Formula & Space group & System & Theory & Remark & Result \\
\hline
Cu6LaCa3Sr4C10 & C2/m & - & ML-DFT-r2SCAN & probably metallic, and in good metals electrons carry most of the heat & minimum lattice thermal conductivity κ_min 0.85 W/mK \\
Ga3AsTeS2 & Cm & at 300 kelvin & ML-r²SCAN+rVV10 & - & CV per unit volume 1.57 MJ/(m³ K) \\